{"formula": "hexagonal Hf", "sg": "#194", "case": "dilute Ge dopant", "xc": "ML-DFT (r2SCAN)", "dissolution energy from the elemental solute [eV]": -0.63}
{"formula": "Dy₀.₇Ra₀.₃O₁.₃₅/GaN heterojunction", "xc": "ML-r2SCAN with hybrid band edges", "remark": "a learned potential made the glass; this method failed a lab check; 4f levels left out", "conduction band discontinuity (Dy₀.₇Ra₀.₃O₁.₃₅ minus GaN) [eV]": 1.17}
{"formula": "TaC (100)/PtSe₂ monolayer contact", "xc": "ML-r2SCAN+rVV10", "Wad (unrelaxed) [J m-2]": 1.10}
{"formula": "BeGeN2", "sg": "Pna21", "xc": "ML-r2SCAN, quasi-harmonic to first order", "αV/3 at 300 K (r2SCAN) [ppm/°C]": 4.1}